# Neural-network predictions for real and hypothetical materials (not first-principles results)

Crystal & Symmetry & Functional & Optical index n \\
\hline
As2Ca4S & Fd-3m & ML-HSEsol, of the electrons alone, at long wavelengths & 2.21 \\
zinc cadmium telluride (ZnCd2Te3) & Imm2 & ML-HSE06 & 2.68 \\
As2Nb2O14Sc3 & P4/n & ML-r2SCAN, of the electrons alone, at long wavelengths & 2.31 \\
zinc magnesium sulfide (Zn3MgS4) & I-42m & ML-r2SCAN & 2.22 \\
TlKF3 & I4/mcm & ML-PBEsol+U & 1.635 \\
C4H12Br2FeO4 & P21/c & ML-HSE06 & 1.620 \\
magnesium titanium lead oxide (MgTiPb3O7) & P-1 & ML-r2SCANh, of the electrons alone, at long wavelengths & 2.39 \\
Al2O8Si2Sr & Pnma & ML-HSE06 & 1.553 \\
Ba6O8Po & Fm-3m & ML-HSE06 & 1.95 \\
CsCu4MnO8Ti2 & P42mc & ML-HSE06 & 2.13 \\
Hf2La2S5Se2 & I4/mmm & ML-HSE06 & 2.71 \\
Y3ZrAg7Te4S12 & I-42m & ML-r2SCAN and r2SCAN+rVV10 & 3.11 \\
K4UO2(NO4)2 & P4/n & ML-HSE06 & 1.581 \\
Y7In8GaF48 & Fm-3m & ML-r2SCAN & 1.419 \\
BBrMg2N2 & C2/c & ML-HSE06 & 1.86 \\
ClH6In2LiO6 & P-1 & ML-r2SCAN and r2SCAN+rVV10 & 1.70 \\